| Crystal | Symmetry | System | Theory | Remark | Result |
|---|---|---|---|---|---|
| Sr$_{2}$Sn intermetallic | #194 | (11-24) slab | ML-r2SCAN | - | ionisation energy 2.71 eV |
| W$_{5}$Cr intermetallic | #65 | pair of Cr_W and W_Cr antisite defects, charge: 0 | ML-r2SCAN | - | energy cost of swapping two nearby atoms -0.08 eV |
| non-crystalline 77WO$_{3}$·23SrO | - | - | ML-r2SCAN | a learned potential made the glass | static relative permittivity 10.0 |
| C$_{16}$H$_{12}$CdN$_{2}$O$_{8}$ | #13 | - | ML-r2SCAN+rVV10 | - | formation enthalpy -0.40 eV per atom |
| Ga(010) on Ta2C(0001) (anti-CdI2 structure) | - | - | ML-r2SCAN+rVV10 | this method failed a lab check | interfacial cleavage energy 3.71 J m-2 |
| I-42d AgAlS$_{2}$(101)/F-43m BP(110) junction | - | - | ML-r2SCAN+rVV10 | this method failed a lab check | work of separation (WoS) 0.98 J m-2 |
| La3SbO4Cl4 | Pmm2 | (011) surface | ML-r2SCAN | - | surface energy γ 0.56 J m-2 |
| non-crystalline Hf$_{0.51}$Si$_{0.49}$O$_{0.528}$N$_{0.981}$ | - | - | ML-r2SCAN+rVV10 | a learned potential made the glass | modulus of elasticity in tension 167 GPa |
| Ba2Ag2Te3 | R-3m | Ga on Ag's site | ML-DD-RSH-CAM | further charges may be stable | (−/0) level relative to the valence band maximum 2.07 eV |
| cesium chromium tribromide (CsCrBr$_{3}$) | #15 | - | ML-r2SCAN+U | - | effective hole mass 8.1 m0 |
| vanadium tungsten phosphide (V$_{6}$WP$_{14}$) | #176 | - | ML-r2SCAN+D4 | - | predicted E$_{gap}$ 0.00 eV |
| non-crystalline 79.5SiO$_{2}$-9.6Al$_{2}$O$_{3}$-7.8B$_{2}$O$_{3}$-3La$_{2}$O$_{3}$ (mol%) | - | - | ML-r2SCAN+rVV10 | a learned potential made the glass | mass per unit volume 2.48 g cm⁻³ |